Estimates for ideal, clean interfaces

With ML-r2SCAN+rVV10, we obtain for Cmcm CaPtO3(010) on Pnnm RuAs2(010) a separation work of 1.14 J/m^2.

Calculations on Ag₃Sn (100) [Pmmn] deposited on PdCu₃ (111) [Pm3̄m] with ML-r2SCAN+rVV10 yield a separation work of 2.45 J/m^2.